Rough figures, taken from calculations and perturbed at random

According to approximate hybrid DFT (HSE06), vanadium migration by the interstitial mechanism in Al2O3 (R-3c) (corundum, charge +2, unpaired electrons: 3) has a migration energy along [0 0 1] of 3.78 eV.